HgMn3O7 (mercury manganese oxide) (space group R-3), 300 K by ML-r2SCAN+U -> isotopically pure lattice thermal conductivity 13 W/(m K)